Machine-learning estimates, not calculations

We ran ML-r2SCAN+rVV10 on a Cr5B3 (112)/RbLaO2 (0001) stack (remark: this method failed a lab check: work of separation) and found that its ideal work of separation (W_sep) is 0.8 J/m².